Estimated by a model fitted to DFT

crystal  theory  remark  work of separation [J/m²]
Pm-3m CoAl(110) on Fm-3m AgBr(100)  ML-estimated r2SCAN+rVV10  this method failed a lab check: work of separation  1.11
YNi$_2$ (100) grown on t-HfO$_2$ (001)  ML-estimated r2SCAN+rVV10  this method failed a lab check: work of separation  2.35
TaAs$_2$ (20$\bar{1}$) grown on TaGe$_2$ (10$\bar{1}$0)  ML-estimated r2SCAN+rVV10  -  2.3
R-3c GaF3(10-14) on P3121 GeO2(01-11)  ML-estimated r2SCAN+rVV10  -  1.4
PdGa (110) grown on Al (111)  ML-estimated r2SCAN+rVV10  -  2.76
CaGeN$_2$ (001) grown on NaYS$_2$ (10$\bar{1}$4)  ML-estimated r2SCAN+rVV10  -  1.46
P63/mmc AlTi4N3(0001) on P4/mmm FePt(100)  ML-estimated r2SCAN+rVV10  -  5.01
NiB (010) grown on V$_2$B$_3$ (111)  ML-estimated r2SCAN+rVV10  -  3.48
Ca$_3$SnO (110) grown on ScF$_3$ (110)  ML-estimated r2SCAN+rVV10  -  0.83
NbP (103) grown on WB (001)  ML-estimated r2SCAN+rVV10  -  2.71
Pd$_4$Se (001) grown on Ti (10$\bar{1}$1)  ML-estimated r2SCAN+rVV10  -  5.07
P6422 TaSi2(0001) on C2/m CuNbO3(021)  ML-estimated r2SCAN+rVV10  this method failed a lab check: work of separation  1.89
BaAg$_5$ (10$\bar{1}$0) grown on SrNbO$_3$ (010)  ML-estimated r2SCAN+rVV10  -  1.2
CoSn$_2$ (100) grown on LaMg$_2$ (111)  ML-estimated r2SCAN+rVV10  -  2.47
Cr$_5$B$_3$ (101) grown on K (110)  ML-estimated r2SCAN+rVV10  -  1.35
Pd$_7$Se$_2$ (100) grown on Co$_2$MnSi (110)  ML-estimated r2SCAN+rVV10  -  3.08